# Estimates from a network trained on simulations for possibly hypothetical materials (not calculations)

CaGa2SiN4 (C2221)
functional: ML-DFT (r2SCAN)
E$_{form}$: -1.0 eV per atom

Na6MnSe2S2 (P63mc)
functional: ML-r2SCANh
E$_{form}$: -1.3 eV per atom

Mg4Ta6Mo6ErGeC9 (C2/m)
functional: ML-DFT (r2SCAN)
E$_{form}$: -0.4 eV per atom

As2 O10 Ta1 V1 (Pnma)
functional: ML-hybrid DFT (HSE06)
E$_{form}$: -1.9 eV per atom

tetragonal Ba$_{3}$CaMg$_{2}$Sn$_{3}$ (P4/nmm)
functional: ML-DFT (r2SCAN)
E$_{form}$: -0.7 eV per atom

TiIr2Zn (Cm)
functional: ML-DFT (r2SCAN)
E$_{form}$: -0.7 eV per atom

trigonal Nb$_{3}$C$_{2}$HS (P$\bar{3}$m1)
functional: ML-DFT (r2SCAN)
E$_{form}$: -0.7 eV per atom

Zr7UTl21Pb3 (P3m1)
functional: ML-DFT (r2SCAN)
E$_{form}$: -0.1 eV per atom

C10Li16N4O7Zn (P-1)
functional: ML-r2SCAN+rVV10
E$_{form}$: -1.1 eV per atom

cubic Cs$_{2}$ReCl$_{6}$ (Fm$\bar{3}$m)
functional: ML-HSE06+D3
E$_{form}$: -1.6 eV per atom

PtAlSi (F-43m)
functional: ML-DFT (r2SCAN)
E$_{form}$: -0.8 eV per atom

hexagonal Hf$_{2}$TaC$_{2}$N (P6$_{3}$/mmc)
functional: ML-DFT (r2SCAN)
E$_{form}$: -1.3 eV per atom